Machine-learning estimates, not calculations

Crystal	Method	Remark	Work of separation [J/m²]
TiRu(100)/hexagonal CdSe(10-10) interface	ML-estimated r2SCAN+rVV10	this method failed a lab check: work of separation	1.9
Bi2Ru2O7(111)/cubic C(111) interface	ML-estimated r2SCAN+rVV10	this method failed a lab check: work of separation	4.7
VB2(10-12)/Au(111) interface	ML-estimated r2SCAN+rVV10	-	2.9
MgAu(110)/HfS2(0001) interface	ML-estimated r2SCAN+rVV10	this method failed a lab check: work of separation	0.7
RbTmS2(10-11)/BaBr2(101) interface	ML-estimated r2SCAN+rVV10	-	0.6
ThN(111)/hexagonal GaN(0001)A interface	ML-estimated r2SCAN+rVV10	this method failed a lab check: work of separation	4.3
In(001)/NiAs(10-11) interface	ML-estimated r2SCAN+rVV10	-	1.9
LaSe(100)/TiAl3(001) interface	ML-estimated r2SCAN+rVV10	-	1.6